Properties predicted by machine learning

According to ML-r²SCAN, amorphous Sb32Si21Se47 (remark: a learned potential made the glass) has a static dielectric constant of 14. According to an ML model of a dielectric-dependent hybrid + SOC, the interface of LaScO$_3$ with AgNbO$_3$ on a (001) CaSnO$_3$ substrate (remark: this method failed a lab check) has a hole barrier from the first layer into the second of -0.9 eV.